junction between Mg0.0625Cd0.0625Zn0.875O and InAlN (6.25% In) grown on GaN(10−10)
functional: ML-HSE06 with spin–orbit coupling
remark: this method failed a lab check
hole barrier from Mg0.0625Cd0.0625Zn0.875O into In0.0625Al0.9375N: 0.59 eV

monoclinic Ba2Li3ScGa2N6 (P2_1)
functional: ML-HSE06
clamped-ion dielectric permittivity ε(∞): 5.63

amorphous Si42Sn35B23 oxynitride with 49% N
functional: ML-r²SCAN
remark: a learned potential made the glass
low-frequency dielectric constant: 11.7

monolayer α-In2Se3 (tetrahedral In down)/Cu (110) interface
functional: ML-r²SCAN+rVV10
work of adhesion W_adh for rigid separation: 0.92 J/m2

monoclinic BaPd2S4 (P2_1/m), F substitutional on S
functional: ML-DD-RSH-CAM
remark: further charges may be stable
charge-state transition level (0/+1) referenced to the VBM: 0.35 eV

monoclinic Cu2HgSiTe2Se2 (C2)
functional: ML-r²SCAN
electronic part of the relative permittivity at the r²SCAN level: 12.6

monoclinic C10H14N2O8P2Zn2 (P2_1/c)
functional: ML-r²SCAN
heat of formation: -0.72 eV/atom

Sc2O3 (C2/m), interstitial O
functional: ML-PBE0
remark: further charges may be stable
charge-state transition level (0/+1) referenced to the VBM: 1.00 eV